Estimates for ideal, clean interfaces

{"formula": "cubic HoHg (100) grown on cubic niobium-tin (100)", "xc": "ML-estimated r²SCAN+rVV10", "work of separation [J/m2]": 3.24}
{"formula": "orthorhombic copper monotelluride (001) grown on cubic sodium fluoride (100)", "xc": "ML-estimated r²SCAN+rVV10", "remark": "this method failed a lab check: work of separation", "work of separation [J/m2]": 0.19}
{"formula": "rhombohedral BiAlO3 (11-20) grown on orthorhombic strontium bismuth tantalate (100)", "xc": "ML-estimated r²SCAN+rVV10", "work of separation [J/m2]": 1.39}
{"formula": "cubic NdZn (110) grown on cubic copper (100)", "xc": "ML-estimated r²SCAN+rVV10", "work of separation [J/m2]": 2.63}
{"formula": "cubic VIr3 (100) grown on monoclinic lanthanum niobate (110)", "xc": "ML-estimated r²SCAN+rVV10", "remark": "this method failed a lab check: work of separation", "work of separation [J/m2]": 1.42}
{"formula": "tetragonal Hf3Si2 (111) grown on tetragonal Zr5Te4 (110)", "xc": "ML-estimated r²SCAN+rVV10", "work of separation [J/m2]": 2.04}
{"formula": "trigonal platinum diselenide (0001) grown on hexagonal molybdenum ditelluride (0001)", "xc": "ML-estimated r²SCAN+rVV10", "remark": "this method failed a lab check: work of separation", "work of separation [J/m2]": 0.38}
{"formula": "cubic lutetium stannate (110) grown on monoclinic SrBi2O4 (100)", "xc": "ML-estimated r²SCAN+rVV10", "work of separation [J/m2]": 0.68}
{"formula": "hexagonal nickel antimonide (10-11) grown on cubic palladium (110)", "xc": "ML-estimated r²SCAN+rVV10", "work of separation [J/m2]": 3.29}
{"formula": "orthorhombic TaNi3 (010) grown on tetragonal CuAu (001)", "xc": "ML-estimated r²SCAN+rVV10", "work of separation [J/m2]": 4.27}
{"formula": "gold (001)/cobalt monosilicide (001) (FeSi structure) interface", "xc": "ML-estimated r²SCAN+rVV10", "remark": "this method has passed no lab check, and failed one on pairs that react", "work of separation [J/m2]": 2.53}
{"formula": "Pnma IrGe(011) on Pm-3m PdCu3(100)", "xc": "ML-estimated r²SCAN+rVV10", "work of separation [J/m2]": 2.91}
{"formula": "rhombohedral Pd20Te7 (11-20) grown on hexagonal technetium (0001)", "xc": "ML-estimated r²SCAN+rVV10", "work of separation [J/m2]": 3.58}
{"formula": "hexagonal Nb5N6 (0001) grown on cubic HfRu (111)", "xc": "ML-estimated r²SCAN+rVV10", "work of separation [J/m2]": 3.53}
{"formula": "cubic copper (110) grown on triclinic HZO (001) [baddeleyite (001)]", "xc": "ML-estimated r²SCAN+rVV10", "remark": "this method failed a lab check: work of separation", "work of separation [J/m2]": 1.32}
{"formula": "cubic neodymium monotelluride (100) grown on cubic rubidium hexachlorostannate (100)", "xc": "ML-estimated r²SCAN+rVV10", "remark": "this method failed a lab check: work of separation", "work of separation [J/m2]": 0.28}
{"formula": "cubic Co2MnGe (111) grown on cubic copper (111)", "xc": "ML-estimated r²SCAN+rVV10", "work of separation [J/m2]": 3.65}
{"formula": "Al(001) on NbN(001) (rock salt structure)", "xc": "ML-estimated r²SCAN+rVV10", "remark": "this method has passed no lab check, and failed one on pairs that react", "work of separation [J/m2]": 1.69}
{"formula": "cubic palladium (111) grown on tetragonal copper indium sulfide (101)", "xc": "ML-estimated r²SCAN+rVV10", "remark": "this method failed a lab check: work of separation", "work of separation [J/m2]": 1.89}
{"formula": "tetragonal NbRu (101) grown on orthorhombic titanium digermanide (010)", "xc": "ML-estimated r²SCAN+rVV10", "work of separation [J/m2]": 3.26}
{"formula": "hexagonal Pt2B (0001) grown on cubic molybdenum (111)", "xc": "ML-estimated r²SCAN+rVV10", "work of separation [J/m2]": 4.25}
{"formula": "tetragonal titanium aluminide (101) grown on rhombohedral KLaTe2 (10-14)", "xc": "ML-estimated r²SCAN+rVV10", "remark": "this method failed a lab check: work of separation", "work of separation [J/m2]": 1.12}
{"formula": "I4/mcm CoSn2(100) on Pnma LaFeO3(110)", "xc": "ML-estimated r²SCAN+rVV10", "remark": "this method failed a lab check: work of separation", "work of separation [J/m2]": 0.97}
{"formula": "CuPd(110) on TiO2(101) (anatase structure)", "xc": "ML-estimated r²SCAN+rVV10", "remark": "this method failed a lab check: a work of adhesion's change between two substrates", "work of separation [J/m2]": 0.95}